| Formula | Space group | Case | Theory | Remark | Result |
|---|---|---|---|---|---|
| Au(111) on top of Pt2Ge3(100) | - | - | ML-r2SCAN+rVV10 | this method failed a lab check | ideal work of separation (W_sep) 2.32 J/m2 |
| amorphous As59La31Ti10 oxide | - | - | ML-DFT-HSE06 | a learned potential made the glass | predicted band gap Eg including band-tail states 4.71 eV |
| lanthanum oxide chloride | R-3m, no. 166 | (02-21) slab | ML-r2SCAN+rVV10 | - | surface energy γ 0.52 J/m2 |
| I-42m Ag2ZnSnS4(103) on R-3m LaCuO2(01-12) | - | - | ML-r2SCAN+rVV10 | this method failed a lab check | ideal work of separation (W_sep) 0.85 J/m2 |
| Cs3 Pb2 Rb1 Sn2 | Cc, no. 9 | (010) slab | an ML model of the study of adsorption in HSE06+D4 (starting from r2SCAN's structures) | - | HSE06+D4 adsorption energy of sulfur -1.28 eV |
| Ba1 Bi5 O9 | P1, no. 1 | - | ML-r2SCAN+rVV10 and HSE06 | - | electronic part of the relative permittivity (εel) 5.38 |
| amorphous silver-silicon-selenium (20 at.% Ag, 17 at.% Si and 63 at.% Se) | - | - | ML-r2SCAN+rVV10 | a learned potential made the glass | volumetric mass density 4.94 g/cm^3 |
| Al0.25Ga0.75Sb/In0.8125Ga0.1875As on InP(001) | - | - | ML-HSE06 with spin–orbit coupling | this method failed a lab check | valence-band offset (Al0.25Ga0.75Sb minus In0.8125Ga0.1875As) 0.67 eV |